Estimates for ideal, clean interfaces

Within ML-r2SCAN+rVV10, P4/mmm MnPt(110) on C2/m Pt3Si(10-1) is found to have a W_sep of 3.34 J/m2.

Within ML-r2SCAN+rVV10, P63/mmc LaSeF(0001) on Immm Rb2PtS2(011) is found to have a W_sep of 0.55 J/m2.